# Values estimated by a neural network for possibly hypothetical materials (not calculations)

ML-DFT-r2SCAN predicts that BaYLiO3 in P2_1/m has a vibrational Helmholtz free energy at 50 K of 54.2 meV per atom.